Estimates for ideal, clean interfaces

When C2/m Pt3Si(110) on P63/mmc Cd(10-10) is calculated with ML-predicted r2SCAN+rVV10, the work of separation W_sep is 2.46 J m-2.
We ran ML-predicted r2SCAN+rVV10 on CuAu (101) on InTaO4 (−111) (remark: this method failed a lab check: a work of adhesion's change between two substrates) and found that its work of separation W_sep is 0.96 J m-2.